Surrogate-model predictions

K3OI(100) (Pm-3m) covered by InBi(001) (P4/nmm) was studied in ML-estimated r²SCAN+rVV10 (remark: this method failed a lab check: work of separation), where its work of interfacial separation equals 0.68 J m-2. Within ML-estimated r²SCAN+rVV10, WS2(0001) (P63/mmc) covered by HfIr3(111) (Pm-3m) (remark: this method failed a lab check: work of separation) is found to have a work of interfacial separation of 1.64 J m-2. Ag2SO4(111) (Fddd) covered by TiSb2(110) (I4/mcm) was studied in ML-estimated r²SCAN+rVV10 (remark: this method failed a lab check: work of separation), where its work of interfacial separation equals 1.31 J m-2. Within ML-estimated r²SCAN+rVV10, Re(0001) on a MoC(10−11) substrate (remark: this method has passed no lab check, and failed one on pairs that react) is found to have a work of separation (WoS) of 4.89 J m-2. SnSe2(0001) (P-3m1) covered by SnS2(0001) (P-3m1) was studied in ML-estimated r²SCAN+rVV10, where its work of interfacial separation equals 0.26 J m-2. InSb(100) (F-43m) covered by Cr3Si(110) (Pm-3n) was studied in ML-estimated r²SCAN+rVV10 (remark: this method failed a lab check: work of separation), where its work of interfacial separation equals 3.16 J m-2. NbRh3(100) (Pm-3m) covered by TaN(100) (Fm-3m) was studied in ML-estimated r²SCAN+rVV10, where its work of interfacial separation equals 3.93 J m-2. Li2PdO2(001) (Immm) covered by LaZn(110) (Pm-3m) was studied in ML-estimated r²SCAN+rVV10 (remark: this method failed a lab check: work of separation), where its work of interfacial separation equals 1.5 J m-2. Within ML-estimated r²SCAN+rVV10, Pbcn BiVO4(010) on Fm-3m RbI(100) is found to have a work of interfacial separation of 0.47 J m-2. BaSiO3(001) (P212121) covered by BaGeO3(001) (P212121) was studied in ML-estimated r²SCAN+rVV10, where its work of interfacial separation equals 1.21 J m-2. CaMg2N2(10-11) (P-3m1) covered by Pt2Ge(10-10) (P-62m) was studied in ML-estimated r²SCAN+rVV10 (remark: this method failed a lab check: work of separation), where its work of interfacial separation equals 1.76 J m-2. P42/mnm MoO2(101) on P63/mmc NiSb(10-10) was studied in ML-estimated r²SCAN+rVV10, where its work of interfacial separation equals 1.24 J m-2. Within ML-estimated r²SCAN+rVV10, Fd-3m LaPt2(100) on Pm-3m PrCd(110) is found to have a work of interfacial separation of 2.47 J m-2. In(101) on O-ended PtCoO2(0001) (delafossite structure) was studied in ML-estimated r²SCAN+rVV10 (remark: this method has passed no lab check, and failed one on pairs that react), where its work of separation (WoS) equals 2.79 J m-2. ThS2(100) (Pnma) covered by CuAu(101) (P4/mmm) was studied in ML-estimated r²SCAN+rVV10 (remark: this method failed a lab check: work of separation), where its work of interfacial separation equals 0.92 J m-2. Nb3B2(100) (P4/mbm) covered by ZrRu(100) (Pm-3m) was studied in ML-estimated r²SCAN+rVV10, where its work of interfacial separation equals 6 J m-2. Ibam Ba2ZnAs2(010) on F-43m SiGe(110) was studied in ML-estimated r²SCAN+rVV10, where its work of interfacial separation equals 0.79 J m-2. Within ML-estimated r²SCAN+rVV10, Mg(0001) on RhSi(110) (FeSi structure) (remark: this method has passed no lab check, and failed one on pairs that react) is found to have a work of separation (WoS) of 2.01 J m-2. Within ML-estimated r²SCAN+rVV10, Cmcm BaCu4S3(011) on R-3c Al2O3(0001) is found to have a work of interfacial separation of 0.89 J m-2. Within ML-estimated r²SCAN+rVV10, ZnTe(100) (F-43m) covered by Ag3Sn(001) (Pmmn) (remark: this method failed a lab check: work of separation) is found to have a work of interfacial separation of 0.65 J m-2. LaPb3(110) (Pm-3m) covered by Nb2Se3(10-1) (P21/m) was studied in ML-estimated r²SCAN+rVV10, where its work of interfacial separation equals 1.03 J m-2. Within ML-estimated r²SCAN+rVV10, PrCd(100) (Pm-3m) covered by InTe(111) (Fm-3m) is found to have a work of interfacial separation of 2.26 J m-2. RuAl(110) (Pm-3m) covered by Na(100) (Im-3m) was studied in ML-estimated r²SCAN+rVV10, where its work of interfacial separation equals 1.36 J m-2. Bi2GeTe4(0001) (R-3m) covered by Hf3Al3C5(0001) (P63/mmc) was studied in ML-estimated r²SCAN+rVV10 (remark: this method failed a lab check: work of separation), where its work of interfacial separation equals 1.47 J m-2. PrHg(110) (Pm-3m) covered by Bi2Ir2O7(110) (Fd-3m) was studied in ML-estimated r²SCAN+rVV10, where its work of interfacial separation equals 3.65 J m-2. LaCuO3(11-20) (R-3c) covered by Ta(110) (Im-3m) was studied in ML-estimated r²SCAN+rVV10, where its work of interfacial separation equals 6.04 J m-2. Within ML-estimated r²SCAN+rVV10, Re(0001) (P63/mmc) covered by PdTe(10-10) (P63/mmc) is found to have a work of interfacial separation of 2.61 J m-2. Within ML-estimated r²SCAN+rVV10, TiCoSb(110) (F-43m) covered by FeNi3(100) (Pm-3m) (remark: this method failed a lab check: work of separation) is found to have a work of interfacial separation of 3.65 J m-2. Within ML-estimated r²SCAN+rVV10, CuGaS2(110) (I-42d) covered by MgAu(110) (Pm-3m) (remark: this method failed a lab check: work of separation) is found to have a work of interfacial separation of 0.99 J m-2. Within ML-estimated r²SCAN+rVV10, TiAl(110) (P4/mmm) covered by TaN(11-20) (P-62m) is found to have a work of interfacial separation of 3.64 J m-2. NaInS2(10-14) (R-3m) covered by SrTiN2(001) (P4/nmm) was studied in ML-estimated r²SCAN+rVV10, where its work of interfacial separation equals 1.08 J m-2. Within ML-estimated r²SCAN+rVV10, Bi2Te2Se(0001) (R-3m) covered by Cu3Al(100) (Pmmn) (remark: this method failed a lab check: work of separation) is found to have a work of interfacial separation of 0.65 J m-2.